Calculated results with some random noise added

At the approximate HSE06 level, the Al_Si substitutional defect directly beside the Al_Si substitutional defect in 3C-SiC (space group F-43m) shows a location of ε(0/-1) above the valence band edge of 0.24 eV.